ML-r2SCAN+rVV10 gives the (001) face of monoclinic FeNi$_{2}$Se$_{4}$ (space group C2/m) a surface energy of 0.5 J/m².
ML-r2SCAN gives Au3Si2 (space group Ibam) a plasma frequency of 4.3 eV.
ML-r2SCAN predicts that orthorhombic La$_{4}$Li$_{5}$K$_{15}$Cl$_{32}$ (space group Cmmm) has a hole mass of 12 m_e.
ML-r2SCAN predicts that monoclinic LaCrOS$_{2}$ (space group C2/m) has a predicted band gap of 0.7 eV.
ML-HSE06 gives orthorhombic Cu$_{3}$GdBa$_{2}$O$_{7}$ (space group Pmmm) a predicted band gap of 0.0 eV.
ML-r2SCAN predicts that tetragonal Ni$_{11}$Ga$_{3}$Th$_{2}$Y$_{6}$Ge$_{18}$ (space group P$\bar{4}$m2) has a shear modulus of 55 GPa.
ML-r2SCAN predicts that orthorhombic Na$_{3}$POS$_{3}$ (space group Cmc2$_{1}$) has a hole mass of 3.2 m_e.
ML-r2SCAN with HSE06 band edges predicts that B on the Se site (B$_{\mathrm{Se}}$) in tetragonal AgBSe$_{2}$ (space group I$\bar{4}$2d) (growth conditions most conducive to defect formation) (remark: further charges may be stable) has a formation energy with Fermi level in mid gap of 2.5 eV.